formula; symmetry; system; functional; remark; result
Cl4 Hf1 O4 Sc7; P4/mmm; -; ML-r2SCAN, quasi-harmonic to first order; -; αV/3 at 300 K (r2SCAN) 14.2 ×10⁻⁶ K⁻¹
amorphous aluminum zirconium lanthanum oxide (Al₀.₆₆Zr₀.₂₆La₀.₀₈O₁.₆₃); -; -; ML-r2SCAN with HSE06's shift; "a learned potential made the glass; this method failed a lab check"; estimated optical band gap Eg from the Tauc plot 5.62 eV
Th₄CrNi₃As₄ (thorium chromium nickel arsenide); Pm; (001) surface plane; ML-r2SCAN; -; surface energy σ 1.30 J m-2
amorphous In-Zn-Si-O (cation ratio In:Zn:Si = 76:14:10); -; -; ML-r2SCAN+rVV10; a learned potential made the glass; mass density (ρ) 6.33 g/cm³